According to an ML model of a dielectric-dependent hybrid + spin-orbit coupling, the PbTiO₃/Ca₀.₅Pb₀.₅Sn₀.₂₅Ti₀.₇₅O₃ heterojunction, pseudomorphic on SrTiO₃(001) (remark: this method failed a lab check) has a hole barrier from the first layer into the second of -0.06 eV. According to ML-DFT-r2SCAN, orthorhombic As4 Mg1 Mn1 (space group Cmmm) has a formation energy of -0.23 eV/atom. According to ML-r2SCAN+rVV10, PrZn3P3 (space group P63/mmc) has a hole mass of 0.44 m_e. According to ML-DFT-PBEsol, tetragonal Al2 C1 Lu6 (space group P4/mmm) has a phonon-limited resistivity at 300 K of 61 μΩ cm.